| crystal | space group | system | theory | lattice thermal conductivity [W/(m K)] |
|---|---|---|---|---|
| tetragonal BeTeN2 | No. 122 | T/K = 300 | ML-r2SCAN | 13.6 |
| monoclinic BiSb2H3Se4O2 | No. 3 | T/K = 300 | ML-r2SCAN | 0.86 |
| monoclinic CuAlO(PO4) | No. 5 | T/K = 300 | ML-r2SCAN+U | 4.0 |
| orthorhombic Ca3SiO | No. 62 | T/K = 300 | ML-r2SCAN | 3.41 |
| tetragonal CuMg2GaTe4 | No. 121 | T/K = 300 | ML-r2SCAN+rVV10 | 6.8 |
| tetragonal BaPtO4 | No. 129 | T/K = 300 | ML-r2SCAN+U | 3.23 |
| tetragonal BeZnSi2As4 | No. 121 | T/K = 300 | ML-r2SCAN | 45 |
| orthorhombic KLa2NbO6 | No. 21 | T/K = 300 | ML-r2SCAN | 2.86 |